compound; symmetry; method; intraband plasma frequency [eV]
HfTi2NiPd2Mg3; Amm2; ML-r²SCAN; 2.48
ScFe2Sn intermetallic; I4/mmm; ML-r²SCAN; 3.24